{"compound": "β-Al1.25In0.25Ga0.5O3–β-Al0.5In0.25Ga1.25O3 heterointerface grown on β-Al0.75Ga1.25O3(−201)", "method": "an ML model of a dielectric-dependent hybrid with spin–orbit coupling", "remark": "this method failed a lab check", "band offset CBM(second layer) − CBM(first layer) [eV]": -0.51}
{"compound": "SrSnO3–AgTaO3 heterointerface grown on LSAT(001)", "method": "an ML model of a dielectric-dependent hybrid with spin–orbit coupling", "remark": "this method failed a lab check", "band offset CBM(second layer) − CBM(first layer) [eV]": -0.37}
{"compound": "LaAl0.25Y0.75O3–LaScO3 heterointerface grown on YScO3(001)", "method": "an ML model of a dielectric-dependent hybrid with spin–orbit coupling", "remark": "this method failed a lab check", "band offset CBM(second layer) − CBM(first layer) [eV]": -0.50}
{"compound": "La0.5Bi0.5Al0.25Sc0.75O3–AgTaO3 heterointerface grown on PbHf0.5Ti0.5O3(001)", "method": "an ML model of a dielectric-dependent hybrid with spin–orbit coupling", "remark": "this method failed a lab check", "band offset CBM(second layer) − CBM(first layer) [eV]": -0.57}
{"compound": "β-(Al0.625Ga0.375)2O3–β-Al0.25In0.25Ga1.5O3 heterointerface grown on β-Ga2O3(−201)", "method": "an ML model of a dielectric-dependent hybrid with spin–orbit coupling", "remark": "this method failed a lab check", "band offset CBM(second layer) − CBM(first layer) [eV]": -0.92}
{"compound": "BiScO3–KNbO3 heterointerface grown on Ba0.5Ca0.5SnO3(001)", "method": "an ML model of a dielectric-dependent hybrid with spin–orbit coupling", "remark": "this method failed a lab check", "band offset CBM(second layer) − CBM(first layer) [eV]": -1.15}
{"compound": "La0.5Y0.5Sc0.75Lu0.25O3/PbZrO3 on La0.5Bi0.5ScO3(001)", "method": "an ML model of a dielectric-dependent hybrid with spin–orbit coupling", "remark": "this method failed a lab check", "band offset CBM(second layer) − CBM(first layer) [eV]": -2.29}
{"compound": "Na0.5Ag0.5NbO3–PbHfO3 heterointerface grown on SrZrO3(001)", "method": "an ML model of a dielectric-dependent hybrid with spin–orbit coupling", "remark": "this method failed a lab check", "band offset CBM(second layer) − CBM(first layer) [eV]": 1.02}
{"compound": "SrSnO3–Ba0.5Sr0.5HfO3 heterointerface grown on BaTiO3(001)", "method": "an ML model of a dielectric-dependent hybrid with spin–orbit coupling", "remark": "this method failed a lab check", "band offset CBM(second layer) − CBM(first layer) [eV]": 1.78}
{"compound": "β-Al1.25In0.25Ga0.5O3–β-(Al0.75In0.25)2O3 heterointerface grown on β-Al1.25Ga0.75O3(001)", "method": "an ML model of a dielectric-dependent hybrid with spin–orbit coupling", "remark": "this method failed a lab check", "band offset CBM(second layer) − CBM(first layer) [eV]": 0.10}
{"compound": "β-Ga2O3–β-AlIn0.25Ga0.75O3 heterointerface grown on β-Al0.25Ga1.75O3(001)", "method": "an ML model of a dielectric-dependent hybrid with spin–orbit coupling", "remark": "this method failed a lab check", "band offset CBM(second layer) − CBM(first layer) [eV]": 0.52}
{"compound": "β-(Al0.375Ga0.625)2O3–β-AlGaO3 heterointerface grown on β-Al1.25In0.25Ga0.5O3(001)", "method": "an ML model of a dielectric-dependent hybrid with spin–orbit coupling", "remark": "this method failed a lab check", "band offset CBM(second layer) − CBM(first layer) [eV]": 0.28}
{"compound": "BaHf0.25Sn0.75O3–LaAl0.75Y0.25O3 heterointerface grown on PrScO3(001)", "method": "an ML model of a dielectric-dependent hybrid with spin–orbit coupling", "remark": "this method failed a lab check", "band offset CBM(second layer) − CBM(first layer) [eV]": 1.95}
{"compound": "β-In0.5Ga1.5O3/β-Al0.25Ga1.75O3 on β-Ga2O3(010)", "method": "an ML model of a dielectric-dependent hybrid with spin–orbit coupling", "remark": "this method failed a lab check", "band offset CBM(second layer) − CBM(first layer) [eV]": 0.75}
{"compound": "AgNbO3–BiYO3 heterointerface grown on LaGa0.25In0.75O3(001)", "method": "an ML model of a dielectric-dependent hybrid with spin–orbit coupling", "remark": "this method failed a lab check", "band offset CBM(second layer) − CBM(first layer) [eV]": 1.69}
{"compound": "La0.5Y0.5Al0.25In0.75O3–Ba0.5Pb0.5Zr0.75Ti0.25O3 heterointerface grown on CaHfO3(001)", "method": "an ML model of a dielectric-dependent hybrid with spin–orbit coupling", "remark": "this method failed a lab check", "band offset CBM(second layer) − CBM(first layer) [eV]": -1.33}
{"compound": "β-Al1.25In0.5Ga0.25O3/β-Al0.5In0.5GaO3 on β-In0.25Ga1.75O3(001)", "method": "an ML model of a dielectric-dependent hybrid with spin–orbit coupling", "remark": "this method failed a lab check", "band offset CBM(second layer) − CBM(first layer) [eV]": -0.44}
{"compound": "SrHfO3–YScO3 heterointerface grown on Ba0.5Sr0.5TiO3(001)", "method": "an ML model of a dielectric-dependent hybrid with spin–orbit coupling", "remark": "this method failed a lab check", "band offset CBM(second layer) − CBM(first layer) [eV]": 0.88}
{"compound": "NaSbO3/CaZrO3 on SrZr0.75Ge0.25O3(001)", "method": "an ML model of a dielectric-dependent hybrid with spin–orbit coupling", "remark": "this method failed a lab check", "band offset CBM(second layer) − CBM(first layer) [eV]": 3.49}
{"compound": "Sr0.5Pb0.5GeO3/CaZr0.5Ge0.5O3 on Sr0.5Pb0.5Zr0.5Sn0.5O3(001)", "method": "an ML model of a dielectric-dependent hybrid with spin–orbit coupling", "remark": "this method failed a lab check", "band offset CBM(second layer) − CBM(first layer) [eV]": 3.61}
{"compound": "β-(Al0.125Ga0.875)2O3–β-Ga2O3 heterointerface grown on β-Al0.5Ga1.5O3(010)", "method": "an ML model of a dielectric-dependent hybrid with spin–orbit coupling", "remark": "this method failed a lab check", "band offset CBM(second layer) − CBM(first layer) [eV]": -0.25}
{"compound": "Ba0.5Pb0.5SnO3–Sr0.5Pb0.5SnO3 heterointerface grown on BaSnO3(001)", "method": "an ML model of a dielectric-dependent hybrid with spin–orbit coupling", "remark": "this method failed a lab check", "band offset CBM(second layer) − CBM(first layer) [eV]": 0.55}
{"compound": "BaHf0.75Ge0.25O3–BaTiO3 heterointerface grown on BaTiO3(001)", "method": "an ML model of a dielectric-dependent hybrid with spin–orbit coupling", "remark": "this method failed a lab check", "band offset CBM(second layer) − CBM(first layer) [eV]": -2.17}
{"compound": "β-(In0.125Ga0.875)2O3–β-Al1.25In0.5Ga0.25O3 heterointerface grown on β-Ga2O3(−201)", "method": "an ML model of a dielectric-dependent hybrid with spin–orbit coupling", "remark": "this method failed a lab check", "band offset CBM(second layer) − CBM(first layer) [eV]": 0.67}
{"compound": "AgNbO3–BaSnO3 heterointerface grown on LaIn0.5Lu0.5O3(001)", "method": "an ML model of a dielectric-dependent hybrid with spin–orbit coupling", "remark": "this method failed a lab check", "band offset CBM(second layer) − CBM(first layer) [eV]": -0.20}
{"compound": "Ba0.5Sr0.5Hf0.25Ge0.75O3–KTaO3 heterointerface grown on KTaO3(001)", "method": "an ML model of a dielectric-dependent hybrid with spin–orbit coupling", "remark": "this method failed a lab check", "band offset CBM(second layer) − CBM(first layer) [eV]": -0.41}
{"compound": "β-Al1.5In0.25Ga0.25O3–β-(Al0.625Ga0.375)2O3 heterointerface grown on β-Al0.5Ga1.5O3(001)", "method": "an ML model of a dielectric-dependent hybrid with spin–orbit coupling", "remark": "this method failed a lab check", "band offset CBM(second layer) − CBM(first layer) [eV]": 0.25}
{"compound": "PbSn0.25Ti0.75O3/LaScO3 on SrTiO3(001)", "method": "an ML model of a dielectric-dependent hybrid with spin–orbit coupling", "remark": "this method failed a lab check", "band offset CBM(second layer) − CBM(first layer) [eV]": 2.79}
{"compound": "β-AlGaO3–β-(Al0.375Ga0.625)2O3 heterointerface grown on β-Al0.75In0.25GaO3(010)", "method": "an ML model of a dielectric-dependent hybrid with spin–orbit coupling", "remark": "this method failed a lab check", "band offset CBM(second layer) − CBM(first layer) [eV]": -0.31}
{"compound": "β-Al1.5In0.25Ga0.25O3/β-Al1.25In0.25Ga0.5O3 on β-Ga2O3(001)", "method": "an ML model of a dielectric-dependent hybrid with spin–orbit coupling", "remark": "this method failed a lab check", "band offset CBM(second layer) − CBM(first layer) [eV]": -0.21}
{"compound": "AgTa0.75Nb0.25O3/Ba0.5Sr0.5TiO3 on GdScO3(001)", "method": "an ML model of a dielectric-dependent hybrid with spin–orbit coupling", "remark": "this method failed a lab check", "band offset CBM(second layer) − CBM(first layer) [eV]": 0.03}
{"compound": "SrHf0.5Sn0.5O3–KTaO3 heterointerface grown on Ba0.5Pb0.5Sn0.5Ti0.5O3(001)", "method": "an ML model of a dielectric-dependent hybrid with spin–orbit coupling", "remark": "this method failed a lab check", "band offset CBM(second layer) − CBM(first layer) [eV]": -2.66}